Output of a DFT surrogate (not simulated directly):

ML-r²SCAN run on SrGe(SO4)2 in C2/c finished: vibrational Helmholtz free energy at 200 K = 74.0 meV/atom